Learned estimates of DFT results for real and hypothetical materials (not first-principles results):

[ML-r²SCAN+rVV10] trigonal Al2Cd2Te5 in P-3m1: elastic tensor component C13 = 13 GPa
[ML-DFT-r2SCAN] tetragonal Al3PdCo2 in P4/mmm: elastic tensor component C13 = 132 GPa
[ML-DFT-r2SCAN] monoclinic V2ScDyB8 in Pm: elastic tensor component C13 = 94 GPa
[ML-DFT-r2SCAN] orthorhombic In5PdCoLa in Imm2: elastic tensor component C13 = 50 GPa
[ML-DFT-r2SCAN] orthorhombic PYSc6 in Amm2: elastic tensor component C13 = 36 GPa
[ML-DFT-r2SCAN] TiVPd in Fmmm: elastic tensor component C13 = 116 GPa
[ML-r²SCAN+U] rhombohedral NbFeSn2O6 in R3: elastic tensor component C13 = 32 GPa
[ML-DFT-r2SCAN] monoclinic TiCuTeO6 in C2/c: elastic tensor component C13 = 56 GPa
[ML-DFT-r2SCAN] orthorhombic ScMg14RbO16 in Pmmm: elastic tensor component C13 = 70 GPa
[ML-DFT-r2SCAN] tetragonal RuNi3Sr2Si4 in I4/mmm: elastic tensor component C13 = 54 GPa
[ML-DFT-r2SCAN] tetragonal Pd7BaS2 in I4/mmm: elastic tensor component C13 = 93 GPa
[ML-r²SCAN+U] CaNiVO(NbO4)2 in Pnma: elastic tensor component C13 = 101 GPa
[ML-DFT-r2SCAN] La6SSe5 in C2/m: elastic tensor component C13 = 63 GPa
[ML-DFT-r2SCAN] orthorhombic Au3Ag4Ni2Ga4Hf2 in Cmcm: elastic tensor component C13 = 108 GPa
[ML-DFT-r2SCAN] orthorhombic BeY2CaO5 in Pna2_1: elastic tensor component C13 = 90 GPa
[ML-r²SCAN+rVV10 and r²SCAN] triclinic ZnGeTePbSe2 in P-1: elastic tensor component C13 = 18 GPa
[ML-r²SCAN+rVV10] monoclinic ZrCu2Tl2Te4 in C2/m: elastic tensor component C13 = 24 GPa
[ML-DFT-r2SCAN] monoclinic CuCa2Sb2 in C2/m: elastic tensor component C13 = 27 GPa
[ML-r²SCAN+rVV10] Be3As4 in Fdd2: elastic tensor component C13 = 38 GPa
[ML-DFT-r2SCAN] orthorhombic In2AuRh in Cmmm: elastic tensor component C13 = 98 GPa
[ML-DFT-r2SCAN] Zr10Mn8ZnSn in P4/mmm: elastic tensor component C13 = 70 GPa
[ML-r²SCAN+U] triclinic Ir2CaO4 in P1: elastic tensor component C13 = 122 GPa
[ML-DFT-r2SCAN] trigonal PtVAs2 in P-3m1: elastic tensor component C13 = 109 GPa
[ML-DFT-r2SCAN] tetragonal AuBi5Sc5Hf in P4/mmm: elastic tensor component C13 = 45 GPa